Estimates, from a fitted model

For each compound: ML-estimated Debye temperature [kelvins]; ML-estimated formation enthalpy [eV/atom]; ML-estimated highest zone-center phonon frequency [cm⁻¹]
Ce0.1Er0.9AlPt, 228 -1.14 311
EuMg2P0.2As1.8, 307 -1.12 290
Sn2V5Al, 384 -0.23 383
TaPd2Ga, 190 -0.51 178
Sr5Sn2P6 (Pbam), 297 -1.00 328
GeMgSb2, 233 -0.16 278
ReHg2, 181 0.27 190
Ga2Y3, 271 -0.64 198